Estimates for ideal, clean interfaces

According to ML-r2SCAN+rVV10, Hf (0001) [P6₃/mmc]/SrMoO₄ (101) [I4₁/a] (remark: this method failed a lab check: work of separation) has a W_sep of 1.76 J m⁻².
According to ML-r2SCAN+rVV10, Cu (111) [Fm-3m]/GdTaO₄ (010) [P2/c] (remark: this method failed a lab check: work of separation) has a W_sep of 0.79 J m⁻².
According to ML-r2SCAN+rVV10, ZnS (10-10) [P6₃mc]/Li₃P (0001) [P6₃/mmc] has a W_sep of 0.78 J m⁻².
At the ML-r2SCAN+rVV10 level, TiB (001) [Pnma]/RuAl (100) [Pm-3m] shows a W_sep of 7.85 J m⁻².
According to ML-r2SCAN+rVV10, SiGe (110) [F-43m]/ZnAl₂O₄ (110) [Fd-3m] has a W_sep of 1.64 J m⁻².
According to ML-r2SCAN+rVV10, CuPd (110) on an orthorhombic perovskite-structured LaScO₃ (100) substrate (remark: this method failed a lab check: a work of adhesion's change between two substrates) has a W_sep of 1.34 J m⁻².
According to ML-r2SCAN+rVV10, Pd(001) on LaScO3(010) (orthorhombic perovskite structure) (remark: this method failed a lab check: a work of adhesion's change between two substrates) has a W_sep of 1.52 J m⁻².
At the ML-r2SCAN+rVV10 level, CuBSe₂ (110) [I-42d]/BaSnF₆ (01-12) [R-3] shows a W_sep of 0.35 J m⁻².
At the ML-r2SCAN+rVV10 level, Nb₅Ge₃ (110) [I4/mcm]/BaAg₅ (0001) [P6/mmm] shows a W_sep of 2.38 J m⁻².
At the ML-r2SCAN+rVV10 level, P63/mcm Zr5Si3(10-10) on Fm-3m Rh2P(110) shows a W_sep of 4.04 J m⁻².
At the ML-r2SCAN+rVV10 level, P63/mmc Ho(0001) on R-3m B6As(10-11) (remark: this method failed a lab check: work of separation) shows a W_sep of 3.93 J m⁻².
At the ML-r2SCAN+rVV10 level, ZrRu (111) [Pm-3m]/TiAl (110) [P4/mmm] shows a W_sep of 4.02 J m⁻².
At the ML-r2SCAN+rVV10 level, PtSn (10-11) [P6₃/mmc]/CuSe₂ (010) [Pnnm] shows a W_sep of 1.3 J m⁻².
According to ML-r2SCAN+rVV10, Pm-3m NbIr3(111) on Pm-3m NbRh3(110) has a W_sep of 4.56 J m⁻².
At the ML-r2SCAN+rVV10 level, SrNbO₃ (101) [Pnma]/ZrAl₃ (001) [I4/mmm] shows a W_sep of 2.51 J m⁻².
According to ML-r2SCAN+rVV10, Sb (0001) [R-3m]/AgCl (100) [Fm-3m] (remark: this method failed a lab check: work of separation) has a W_sep of 0.56 J m⁻².
According to ML-r2SCAN+rVV10, LaZn (110) [Pm-3m]/Gd₂BiO₂ (001) [I4/mmm] has a W_sep of 2.15 J m⁻².
At the ML-r2SCAN+rVV10 level, ZrB₁₂ (100) [Fm-3m]/Nb₂Se₃ (10-1) [P2₁/m] shows a W_sep of 0.94 J m⁻².
At the ML-r2SCAN+rVV10 level, PbTe (111) [Fm-3m]/BaSnO₃ (110) [Pm-3m] shows a W_sep of 0.49 J m⁻².
According to ML-r2SCAN+rVV10, Ni₂Si (100) [Pnma]/CdF₂ (110) [Fm-3m] (remark: this method failed a lab check: work of separation) has a W_sep of 1.25 J m⁻².
According to ML-r2SCAN+rVV10, YNi₂ (100) [Fd-3m]/Tl (0001) [P6₃/mmc] has a W_sep of 1.91 J m⁻².
According to ML-r2SCAN+rVV10, LuNiSb (110) [F-43m]/ZnTe (110) [F-43m] has a W_sep of 1.7 J m⁻².
According to ML-r2SCAN+rVV10, Co₂B (101) [I4/mcm]/CoAl (110) [Pm-3m] has a W_sep of 4.37 J m⁻².
At the ML-r2SCAN+rVV10 level, Ho (0001) [P6₃/mmc]/KCl (100) [Fm-3m] (remark: this method failed a lab check: work of separation) shows a W_sep of 0.39 J m⁻².